ML-DFT-r2SCAN predicts that largely disordered Al3Ir on top of ZrO2, interfacial oxygen 4.5 nm⁻² (remark: a learned potential made the glass; this method failed a lab check) has a gate electrode EWF of 3.55 eV.